In0.3125Ga0.6875As0.375Sb0.625/InGaSb (In content 25%) heterostructure, pseudomorphic on GaSb(001); ML-HSE06 with spin–orbit coupling (remark: this method failed a lab check); electron barrier from the first layer into the second 0.34 eV
In0.25Al0.125Ga0.625As/Si0.96875Ge0.03125 on GaSb(001); ML-HSE06 with spin–orbit coupling (remark: this method failed a lab check); electron barrier from the first layer into the second -0.30 eV
Al0.375Ga0.625Sb/In0.25Al0.75Sb on GaAs(001); ML-HSE06 with spin–orbit coupling (remark: this method failed a lab check); electron barrier from the first layer into the second -0.18 eV
GaAsP (P content 12.5%)/AlGaP (Al content 31.25%) heterostructure, pseudomorphic on In0.4375Ga0.5625P(001); ML-HSE06 with spin–orbit coupling (remark: this method failed a lab check); electron barrier from the first layer into the second -0.12 eV
AlGaN (Al content 56.25%)/InAlN (In content 6.25%) heterostructure, pseudomorphic on Al0.3125Ga0.6875N(0001); ML-HSE06 with spin–orbit coupling (remark: this method failed a lab check); electron barrier from the first layer into the second 0.30 eV
HgZnSe (Hg content 18.75%)/In0.25Al0.6875Ga0.0625As heterostructure, pseudomorphic on GaAs(110); ML-HSE06 with spin–orbit coupling (remark: this method failed a lab check); electron barrier from the first layer into the second 0.49 eV
In0.75Al0.25As0.5P0.5/ZnSTe (Te content 62.5%) heterostructure, pseudomorphic on In0.25Ga0.75As(001); ML-HSE06 with spin–orbit coupling (remark: this method failed a lab check); electron barrier from the first layer into the second 0.49 eV
ZnCdSe (Zn content 37.5%)/gallium antimonide heterostructure, pseudomorphic on GaSb(001); ML-HSE06 with spin–orbit coupling (remark: this method failed a lab check); electron barrier from the first layer into the second 0.49 eV
In0.125Ga0.875As0.125Sb0.875/In0.75Ga0.25As on AlAs0.375Sb0.625(001); ML-HSE06 with spin–orbit coupling (remark: this method failed a lab check); electron barrier from the first layer into the second -0.74 eV
In0.0625Al0.5Ga0.4375N/aluminum nitride heterostructure, pseudomorphic on GaN(0001); ML-HSE06 with spin–orbit coupling (remark: this method failed a lab check); electron barrier from the first layer into the second 1.02 eV
GaPSb (Sb content 62.5%)/AlAsSb (Sb content 18.75%) heterostructure, pseudomorphic on Al0.5625Ga0.4375As(001); ML-HSE06 with spin–orbit coupling (remark: this method failed a lab check); electron barrier from the first layer into the second -0.25 eV
In0.9375Ga0.0625As/InAs0.8125Sb0.1875 on In0.625Al0.375As(001); ML-HSE06 with spin–orbit coupling (remark: this method failed a lab check); electron barrier from the first layer into the second 0.04 eV
gallium antimonide/ZnSSe (Se content 62.5%) heterostructure, pseudomorphic on AlP0.5Sb0.5(001); ML-HSE06 with spin–orbit coupling (remark: this method failed a lab check); electron barrier from the first layer into the second -0.24 eV
In0.4375Ga0.5625As0.75P0.25/In0.0625Al0.4375Ga0.5As0.5Sb0.5 heterostructure, pseudomorphic on AlP0.75Sb0.25(001); ML-HSE06 with spin–orbit coupling (remark: this method failed a lab check); electron barrier from the first layer into the second 0.47 eV
Al0.0625Ga0.9375As0.1875P0.8125/InGaAs (In content 31.25%) heterostructure, pseudomorphic on GaAs(001); ML-HSE06 with spin–orbit coupling (remark: this method failed a lab check); electron barrier from the first layer into the second -0.40 eV
SiGe (Ge content 93.75%)/In0.0625Al0.4375Ga0.5As heterostructure, pseudomorphic on Ge(110); ML-HSE06 with spin–orbit coupling (remark: this method failed a lab check); electron barrier from the first layer into the second 0.31 eV
GaN/Mg0.0625Zn0.9375O on Al0.1875Ga0.8125N(10−10); ML-HSE06 with spin–orbit coupling (remark: this method failed a lab check); electron barrier from the first layer into the second -0.29 eV
gallium antimonide/AlGaSb (Al content 81.25%) heterostructure, pseudomorphic on InAs(001); ML-HSE06 with spin–orbit coupling (remark: this method failed a lab check); electron barrier from the first layer into the second 0.37 eV
AlP0.375Sb0.625/GaAs0.0625Sb0.9375 on InP(001); ML-HSE06 with spin–orbit coupling (remark: this method failed a lab check); electron barrier from the first layer into the second 0.15 eV
Al0.3125Ga0.6875Sb/Hg0.3125Cd0.1875Mg0.5Se on InP(110); ML-HSE06 with spin–orbit coupling (remark: this method failed a lab check); electron barrier from the first layer into the second -0.69 eV
InAlN (In content 31.25%)/MgZnO (Mg content 12.5%) heterostructure, pseudomorphic on GaN(0001); ML-HSE06 with spin–orbit coupling (remark: this method failed a lab check); electron barrier from the first layer into the second -0.01 eV
AlGaP (Al content 75%)/GaAsP (P content 68.75%) heterostructure, pseudomorphic on InP(001); ML-HSE06 with spin–orbit coupling (remark: this method failed a lab check); electron barrier from the first layer into the second 0.12 eV
CdSeTe (Te content 68.75%)/Cd0.8125Mg0.1875S0.25Te0.75 heterostructure, pseudomorphic on MgSe0.25Te0.75(110); ML-HSE06 with spin–orbit coupling (remark: this method failed a lab check); electron barrier from the first layer into the second 0.14 eV
InGaAs (In content 37.5%)/GaAlAs (Ga content 50%) heterostructure, pseudomorphic on InP(001); ML-HSE06 with spin–orbit coupling (remark: this method failed a lab check); electron barrier from the first layer into the second 0.69 eV
GaAs0.6875P0.3125/Al0.9375Ga0.0625As on GaAs0.8125P0.1875(110); ML-HSE06 with spin–orbit coupling (remark: this method failed a lab check); electron barrier from the first layer into the second -0.16 eV
SiSn (Sn content 6.25%)/SiGe (Ge content 62.5%) heterostructure, pseudomorphic on GaP(001); ML-HSE06 with spin–orbit coupling (remark: this method failed a lab check); electron barrier from the first layer into the second 0.28 eV
AlAsSb (Sb content 68.75%)/InAlAs (In content 68.75%) heterostructure, pseudomorphic on In0.75Al0.25As(110); ML-HSE06 with spin–orbit coupling (remark: this method failed a lab check); electron barrier from the first layer into the second -0.75 eV
InAlSb (In content 87.5%)/CdSeTe (Te content 62.5%) heterostructure, pseudomorphic on CdTe(001); ML-HSE06 with spin–orbit coupling (remark: this method failed a lab check); electron barrier from the first layer into the second -0.03 eV
ZnCdS (Zn content 31.25%)/Zn0.5625Mg0.4375S0.1875Se0.8125 heterostructure, pseudomorphic on Ge(110); ML-HSE06 with spin–orbit coupling (remark: this method failed a lab check); electron barrier from the first layer into the second 0.73 eV
ZnSTe (Te content 50%)/GaAsSb (Sb content 50%) heterostructure, pseudomorphic on In0.625Ga0.375As0.4375P0.5625(001); ML-HSE06 with spin–orbit coupling (remark: this method failed a lab check); electron barrier from the first layer into the second -0.39 eV
Al0.3125Ga0.6875As0.9375P0.0625/InGaP (In content 37.5%) heterostructure, pseudomorphic on Si0.375Ge0.625(001); ML-HSE06 with spin–orbit coupling (remark: this method failed a lab check); electron barrier from the first layer into the second -0.04 eV
In0.5625Ga0.4375As0.5P0.5/AlAs0.125P0.4375Sb0.4375 on In0.8125Al0.1875As(001); ML-HSE06 with spin–orbit coupling (remark: this method failed a lab check); electron barrier from the first layer into the second 0.45 eV